cadmium(0001)/magnesium aluminate (001) was studied in ML-r2SCAN+rVV10 with HSE06 band edges, where its n-type Schottky barrier equals 3.00 eV.

iron(110)/Zr-terminated strontium zirconate (101) was studied in ML-r2SCAN+rVV10 with HSE06 band edges, where its n-type Schottky barrier equals 1.85 eV.

molybdenum(110)/magnesium titanate (0001) was studied in ML-r2SCAN+rVV10 with HSE06 band edges, where its n-type Schottky barrier equals 0.64 eV.

CuAu(101)/baddeleyite-structured zirconia(001) was studied in ML-r2SCAN+rVV10 with HSE06 band edges, where its n-type Schottky barrier equals 1.46 eV.